CoAl on top of AlGaSb2(110) / ML-r²SCAN / interfacial energy γ: 1.24 J m-2
Ti2N on AlSb(001) / ML-r²SCAN / interfacial energy γ: 1.12 J m-2
Tb on top of ZnO(0001) / ML-r²SCAN / interfacial energy γ: -7.10 J m-2
Mo8P5 on Ge(110) / ML-r²SCAN / interfacial energy γ: 1.17 J m-2
TiSe on top of AlN(0001) / ML-r²SCAN / interfacial energy γ: 1.67 J m-2
LaPd3 on GaN(0001) / ML-r²SCAN / interfacial energy γ: 1.18 J m-2
Hf3Si2 on top of AlGaN2(10-10) / ML-r²SCAN / interfacial energy γ: 0.55 J m-2
AuCu3 on SiGe(110) / ML-r²SCAN / interfacial energy γ: 0.81 J m-2
NbH2 on In2AsP(001) / ML-r²SCAN / interfacial energy γ: 0.84 J m-2
RhGa on top of 6H-SiC(000-1) / ML-r²SCAN / interfacial energy γ: 1.48 J m-2
Ir2P on top of InAs(100) / ML-r²SCAN / interfacial energy γ: 0.93 J m-2
IrSn on top of 6H-SiC(000-1) / ML-r²SCAN / interfacial energy γ: 1.13 J m-2
PtBi2 on top of AlN(000-1) / ML-r²SCAN / interfacial energy γ: 2.25 J m-2
LaSe on top of GaN(10-10) / ML-r²SCAN / interfacial energy γ: 0.95 J m-2
ZrPt3 on top of In2AsP(001) / ML-r²SCAN / interfacial energy γ: 0.90 J m-2
VN on top of c-BN(001) / ML-r²SCAN / interfacial energy γ: 2.75 J m-2
YTe on top of GaP(110) / ML-r²SCAN / interfacial energy γ: 0.07 J m-2
ReO3 on AlGaAs2(110) / ML-r²SCAN / interfacial energy γ: -3.00 J m-2
PtAl2 on top of GaAs(100) / ML-r²SCAN / interfacial energy γ: 1.02 J m-2
RhBi on top of ZnO(0001) / ML-r²SCAN / interfacial energy γ: 1.16 J m-2
Pt2Sn3 on top of 3C-SiC(100) / ML-r²SCAN / interfacial energy γ: 1.12 J m-2
V3Ge on top of β-Ga2O3(100) / ML-r²SCAN / interfacial energy γ: 0.28 J m-2
Ti3Ga on Ga2AsSb(110) / ML-r²SCAN / interfacial energy γ: 0.37 J m-2
ZrGa on Ga2AsP(110) / ML-r²SCAN / interfacial energy γ: 0.20 J m-2
Ni4B3 on top of O-terminated diamond(100) / ML-r²SCAN / interfacial energy γ: -1.10 J m-2
W on top of GaP(100) / ML-r²SCAN / interfacial energy γ: 1.75 J m-2
Ni2Ge on top of CdS(10-10) / ML-r²SCAN / interfacial energy γ: 1.11 J m-2
TaCr2 on top of AlAs(001) / ML-r²SCAN / interfacial energy γ: 1.35 J m-2
V3B2 on top of CdSe(000-1) / ML-r²SCAN / interfacial energy γ: 1.20 J m-2
AuAl2 on top of Ge(100) / ML-r²SCAN / interfacial energy γ: 0.94 J m-2
AuZn on top of InAs(110) / ML-r²SCAN / interfacial energy γ: 0.59 J m-2
TaSi2 on top of diamond(110) / ML-r²SCAN / interfacial energy γ: 4.23 J m-2